Machine-learning estimates, not calculations

formula  theory  remark  work of separation [J/m²]
P4/mmm TiAl(110) on P63/mmc MoS2(0001)  ML-r²SCAN+rVV10  this method failed a lab check: work of separation  1.09
HfSiS (001) [P4/nmm]/Mo3Te4 (10-11) [R-3] junction  ML-r²SCAN+rVV10  -  0.51
Ca2Ta2O7 (110) [Fd-3m]/Cu2O (110) [Pn-3m] junction  ML-r²SCAN+rVV10  -  1.33
VTc (110) [Pm-3m]/Ta2C (01-11) [P-3m1] junction  ML-r²SCAN+rVV10  -  4.62
Fm-3m Cu(111) on Fm-3m K2Pt(111)  ML-r²SCAN+rVV10  this method failed a lab check: work of separation  1.28
P-3m1 Ta2C(0001) on Cmce Bi2TeO6(010)  ML-r²SCAN+rVV10  this method failed a lab check: work of separation  4.5
YSi2 (103) [I41/amd]/HfIr3 (100) [Pm-3m] junction  ML-r²SCAN+rVV10  -  5.95
Co (110) [Fm-3m]/Bi2MgO6 (101) [P42/mnm] junction  ML-r²SCAN+rVV10  this method failed a lab check: work of separation  3.99